Surrogate-model predictions

[ML-predicted HSE06] monoclinic HfO2 in P21/c, In_Hf-Mn_i complex: complex binding energy for total charge 0 = 0.54 eV
[ML-HSE06] alpha-Al2O3, V_O-Cu_i complex: binding energy of the pair in charge state -3 = 2.46 eV
[surrogate HSE06] wurtzite AlN, C on N's site next to interstitial N: binding energy (positive if they attract) (C_N(-1) + N_i(0) → C_N–N_i(-1)) = 0.85 eV
[surrogate HSE06] bixbyite In2O3, Sc on In's site next to interstitial C: binding energy of the pair in charge state +2 = 0.45 eV
[ML-predicted HSE06] C-type Y2O3, Mg_Y-N_O complex: energy gain upon Mg_Y(-1) + N_O(-1) → Mg_Y–N_O(-2) = -0.33 eV
[surrogate HSE06] HfSiO4 in I41/amd, nearest-neighbour pair of one F atom in place of a host O atom and the Mo_Hf substitutional defect: complex binding energy, F_O(-1) + Mo_Hf(-2) → F_O–Mo_Hf(-3) = 0.41 eV
[ML-HSE06] 4H-SiC, 1NN complex of a single W atom replacing Si with the N-on-Si substitution: binding energy for E_F pinned at the valence band's top = -0.57 eV
[ML-estimated HSE06] 2H-WS2 in P63/mmc, nearest-neighbour configuration of a single N interstitial and a single Re atom replacing W: neutral complex dissociation energy = 1.1 eV
[ML-HSE06] beta-Ga2O3 in C2/m, complex of C in place of one O atom and Fe in place of one Ga atom: binding energy with pair and constituents neutral = 0.02 eV
[ML-estimated HSE06] cuprite Cu2O, first-neighbour pair formed by Cl substituting for O and N at an interstitial site: pair binding energy (Cl_O(+1) + N_i(0) → Cl_O–N_i(+1)) = -0.06 eV
[estimated HSE06] bulk 2H-MoS2, Si on Mo's site next to a vacancy of S: fixed-charge binding energy for Si_Mo(-1) + v_S(-1) → Si_Mo–v_S(-2) = 0.49 eV
[ML-predicted HSE06] zinc-blende CdTe, complex of Nb at a Cd site and substitutional Y on the Cd sublattice: binding energy in the neutral charge state = 0.06 eV